Predictions of a model fitted to DFT for materials that may not exist (not simulated directly)

## In8Pd2Sb (space group P2/m, monoclinic)
ML-r2SCAN results
ε2^inter(1.25 eV): 50.1

## Mg19Mn2Al18Cu6Bi9 (space group P2/m)
ML-r2SCAN results
ε2^inter(1.25 eV): 37.2

## SrY2Si4Rh4 (space group Cmcm, orthorhombic)
ML-r2SCAN results
ε2^inter(1.25 eV): 24.3

## Mo2Rh3Ir3 (space group Pm)
ML-r2SCAN results
ε2^inter(1.25 eV): 41.7